amorphous Sb57W23In20 oxide was studied in ML-r2SCAN+rVV10 (remark: a learned potential made the glass), where its elastic modulus (E) equals 73 GPa.
crystalline MoSn on amorphous HfO2 was studied in ML-r2SCAN (remark: a learned potential made the glass), where its unrelaxed work of adhesion equals 0.8 J m⁻².
Within ML-HSE06, O on N's site in PtN2S2 (C2/m) (remark: further charges may be stable) is found to have a (1+/0) donor level above the valence band of 0.5 eV.
Within ML-r2SCAN+rVV10, the dilute limit of Pt doping in bismuth-II is found to have a solution enthalpy referenced to the pure solute element of 0.3 eV.